Estimated by a model fitted to DFT

ML-predicted HSE06 run on β-carborundum, potassium–chlorine complex (K_i–Cl_C) finished: binding energy ((Cl_C-K_i)[2+] from Cl_C[+] + K_i[+], positive = bound) = -0.04 eV
ML-predicted HSE06 run on monoclinic HfO2 (P21/c), interstitial Cr next to interstitial Li finished: binding energy ((Cr_i-Li_i)[−] from Cr_i[−] + Li_i[0], positive = bound) = 0.75 eV